Surrogate-model predictions for real and hypothetical materials (not calculations)

compound	symmetry	system	functional	remark	result
film of hexagonal C(0001) on tetragonal Ga2Te5(100)	-	-	ML-r2SCAN+rVV10	this method failed a lab check	work of separation 0.20 J/m²
hexagonal Cs6WP4	P63mc	(11-20) surface plane	ML-r2SCAN+rVV10	-	ionization energy 1.70 eV
amorphous SiO2/HfO2 interface modified by an oxide layer of 50 at.% Ge and 50 at.% Ra on a cation basis	-	-	ML-r2SCAN meta-GGA	a learned potential made the glass; this method failed a lab check; the HfO2 is largely crystalline	threshold shift -0.783 V
rhombohedral Bi2Te3(0001)/cubic PbS(100)	-	-	ML-r2SCAN+rVV10 with HSE06 band edges	-	valence offset (film less substrate) -0.88 eV
monoclinic Cu2SiS3(010)/kesterite-type Cu2ZnSnS4(100)	-	-	ML-r2SCAN+rVV10 with HSE06 band edges	-	valence offset (film less substrate) 0.01 eV
single-layer HfS2 contacted by CoSi2(111)	-	-	ML-r2SCAN+rVV10 with HSE06 band edges	this method failed a lab check	electron barrier 0.37 eV
tetragonal Ca3SiO5	I4cm	-	ML-HSE06 hybrid DFT	-	electronic permittivity 3.03
AlGaN2(000-1) contacted by ReB2	-	-	ML-r2SCAN meta-GGA	-	interface energy 2.72 J/m²
Fe65Ta6B17P12 glass	-	-	ML-r2SCAN meta-GGA	a learned potential made the glass	density 7.93 g/cm³
monoclinic Co2PtO4	C2/c	-	ML-HSE06 hybrid DFT	-	electronic permittivity 6.05
amorphous Ge15As26S59	-	-	an ML model of a learned potential	-	density 2.82 g/cm³
hexagonal Ba3IrTe2	P63mc	-	ML-r2SCAN meta-GGA	-	shear modulus 15.0 GPa
amorphous Ge29As6Se65	-	-	ML-r2SCAN+rVV10	a learned potential made the glass	formation energy -0.17 eV/atom
orthorhombic Zr3AlSn5	Cmcm	-	ML-r2SCAN meta-GGA	-	energy of formation -0.42 eV/atom
rhombohedral KTlBr3	R-3	-	ML-HSE06 hybrid DFT	-	predicted band gap 1.88 eV
amorphous Ga16Ge29Se47S8	-	-	ML-r2SCAN+D3	a learned potential made the glass	formation energy -0.32 eV/atom